formula  space group  theory  remark  maximum zone-center phonon frequency (no LO-TO splitting) [cm⁻¹]
FeSn2 (iron distannide)  P4/mmm, No. 123  ML-DFT-r2SCAN  without LO-TO splitting  229
CaNi3Se4  P2/m, No. 10  ML-r2SCAN+rVV10  without LO-TO splitting  272
Mg2TaFeNi2Pb3  C2/m, No. 12  ML-DFT-r2SCAN  without LO-TO splitting  271
CsNa2Rb2InF8  P-3m1  ML-DFT-r2SCAN  without LO-TO splitting  483